ML estimates:

Calculations on the A-type sesquioxide-structured La2O3(0001)–Cr(110) interface with ML-r²SCAN+rVV10 with HSE06 band edges yield a ΦBn of 1.09 eV. With ML-r²SCAN+rVV10, we obtain for MnBi2S4 [C2/m, #12] a mh* of 1.15 m_e. With ML-r²SCAN, we obtain for the (1 1 0) Ta2W3 surface [I4/mmm, #139] an E_vac − EF of 4.81 eV. Calculations on the Ag2BaSnSe4(100)/hexagonal GaN(10-10) interface with ML-r²SCAN+rVV10 with HSE06 band edges yield a valence band offset of Ag2BaSnSe4 with respect to GaN of 2.02 eV. Calculations on the (20-1) surface of Ti2V2Al3 [Cmmm] with ML-r²SCAN yield an E_vac − EF of 4.39 eV. With ML-HSE06, we obtain for La4Hf3Se12 [I-43d, #220] an E_f of -1.89 eV/atom. Calculations on the bixbyite-structured Sc2O3(110)–W(110) interface with ML-r²SCAN+rVV10 with HSE06 band edges yield a ΦBn of 1.75 eV. With ML-r²SCAN, we obtain for H-terminated diamond(100) contacted by Ga an interfacial energy γ of 0.83 J/m^2. With ML-r²SCAN+rVV10, we obtain for the (1 0 0) Mg2Al8Cd6Te8Se9S3 surface [I-4, #82] an ionisation energy of 5.78 eV. With ML-r²SCAN+rVV10 with HSE06 band edges, we obtain for P42/mnm TiO2(100) on Pnma YF3(010) a valence band offset of TiO2 with respect to YF3 of 2.98 eV. Calculations on Mn2Ta2O7 [C2/m, #12] with ML-r²SCAN+U yield a me* of 2.10 m_e. With ML-r²SCAN, we obtain for CaAl10V16W2 [F-43m, #216] a ρ(300 K) of 182 μΩ cm. With ML-r²SCAN, quasi-harmonic to first order, we obtain for Sr2GeO4 [Pbam, #55] a direction-averaged linear expansion coefficient αL(300 K) computed with the r2SCAN functional of 12.7 ×10⁻⁶ K⁻¹. Calculations on amorphous SiO2/HfO2 with a mixed-oxide dipole layer (50% Sr, 50% Te) with ML-r²SCAN (remark: a learned potential made the glass; this method failed a lab check; the HfO2 is largely crystalline) yield a Vth change of -0.909 V. Calculations on TaVGaC [P-3m1, #164] with ML-r²SCAN yield an E_f of -0.55 eV/atom. Calculations on BaSnV2MoO11 [Cc] with ML-r²SCAN yield an E_f of -2.46 eV/atom. Calculations on the H interstitial in SiC [F-43m, #216] with an ML model of the study of a defect (r²SCAN, against HSE06's band edges) (remark: further charges may be stable) yield a defect formation energy (DFE) with EF at the center of the band gap, under defect-favoring growth conditions of 2.38 eV. With ML-r²SCAN, we obtain for the (10-10) LiYbCu2P2 surface [P-3m1, #164] a surface formation energy of 1.17 J/m^2. With ML-r²SCAN+rVV10, we obtain for Cmcm CrB(010) on Pa-3 CuS2(100) (remark: this method failed a lab check) a work of separation of 3.38 J/m^2. Calculations on CoIr2N3 [Cmcm, #63] with ML-r²SCAN, quasi-harmonic to first order yield a direction-averaged linear expansion coefficient αL(300 K) computed with the r2SCAN functional of 4.9 ×10⁻⁶ K⁻¹. With ML-r²SCAN and r²SCAN+rVV10, we obtain for BiCdTe2Br [C2/m, #12] an ε(0) of 32.9. Calculations on SnInO3 [Cmmm] with ML-r²SCAN+U (remark: without LO-TO splitting) yield a highest Γ-point phonon frequency of 646 1/cm. With ML-r²SCAN+rVV10, we obtain for BL MgB2Se6 (remark: this method failed a lab check) a work of separation of 0.264 J/m^2. Calculations on the FeB-structured TiSi(001)–Au(001) interface with ML-r²SCAN+rVV10 (remark: this method failed a lab check) yield a work of separation of 2.81 J/m^2. Calculations on the (111) surface of Sr3Al2Mo3O6N6 [Ia-3] with ML-r²SCAN yield an ionisation energy of 5.02 eV. With ML-r²SCAN+rVV10, we obtain for SnO2Se2F8 [C2/c, #15] a me* of 1.91 m_e. Calculations on Ca2Ac2Se5 [Cmce, #64] with ML-HSE06 yield an estimated electronic band gap of 2.37 eV. With ML-r²SCAN, we obtain for SbAg deposited on a-ZrO2 (remark: a learned potential made the glass; this method failed a lab check) an EWF of 4.45 eV. With ML-r²SCAN+rVV10, we obtain for the (101) surface of Co3Ni [I4/mmm] an E_vac − EF of 4.52 eV. Calculations on BaGa2Se4 [Cccm, #66] with ML-HSE06 yield an ε∞ of 5.36. With ML-r²SCAN+rVV10, we obtain for KCl(100)/SiO2(101) [I-42d] (remark: this method failed a lab check) a work of separation of 1.01 J/m^2. Calculations on MgIn2Se4 [I-4, #82] with ML-r²SCAN and r²SCAN+rVV10 yield an ε∞ of 5.94.